# Output of a DFT surrogate for known or invented materials

Formula & Space group & Case & Functional & Remark & Result \\
\hline
rhenium phosphide (ReP) & P-6m2, hexagonal & (10-11) surface & ML-r²SCAN & - & r²SCAN adsorption energy of O -0.75 eV \\
β-Al0.5Ga1.5O3/β-Al1.25In0.5Ga0.25O3 on β-Al0.25In0.25Ga1.5O3(010) & - & - & an ML model of a dielectric-dependent hybrid + SOC & this method failed a lab check & band offset CBM(β-Al1.25In0.5Ga0.25O3) − CBM(β-Al0.5Ga1.5O3) -0.02 eV \\
Ni12Cu2Co2Cr2Ba3 & P1, triclinic & (001) surface & ML-r²SCAN & - & surface energy 0.64 J/m^2 \\
lanthanum gadolinium iron chloride (La2Gd2FeCl12) & P2_1/m, monoclinic & - & ML-r²SCAN+U & - & hole effective mass m_h* 20.3 m_0 \\
sodium hafnium oxide (Na2HfO3) & C2/c, monoclinic & - & ML-DD-RSH-CAM & - & estimated electronic band gap 7.90 eV \\
1L-PbI2/Pt(111) interface & - & - & ML-r²SCAN+rVV10 with HSE06 band edges & this method failed a lab check & Schottky barrier height for electrons 0.59 eV \\
cesium tungsten oxide (Cs2W2O7) & P2_1, monoclinic & - & ML-HSE & - & estimated electronic band gap 4.61 eV \\
VMn intermetallic & Pm-3m, cubic & - & ML-r²SCAN & - & ΔH_f -0.22 eV per atom \\
RbNaTlIrCl6 & C2/m & (510) surface & ML-r²SCAN+rVV10 & - & E_vac − E_VBM 5.56 eV \\
RuGeB2S6 & C2/c, monoclinic & - & ML-r²SCAN+U and HSE06 & - & ε_s 12.5 \\
NaCoSiO4 & P21/c & - & ML-r²SCAN+U and HSE06 & - & ε_s 6.7 \\
tungsten sulfide (WS2) & R3m, rhombohedral & Nb at the W position & ML-DD-RSH-CAM & further charges may be stable & acceptor ionization energy (0/-1) 0.07 eV \\
cubic diamond (C) & - & substitutional B atom, in the growth environment that most promotes this defect & ML-r²SCAN with HSE06 band edges & further charges may be stable & formation energy with the Fermi level at midgap 0.93 eV \\
amorphous Hf43Ti39Ni18 oxide & - & - & ML-r²SCAN+rVV10 & a learned potential made the glass & dens. 6.89 g/cm³ \\
TiZn2F3 & Pmma & - & ML-r²SCAN & - & shear modulus μ 20.2 GPa \\
barium lanthanum zirconium nitride (BaLaZrN3) & P2_1/m, monoclinic & 300 K & ML-r²SCAN & - & phonon thermal conductivity of the isotopically pure crystal 3.7 W/(m·K) \\